Estimated by a model fitted to DFT

compound, system, theory, migration energy [eV]
GaSb, "Au_int in charge state -1, zinc-blende", estimated HSE06, 0.76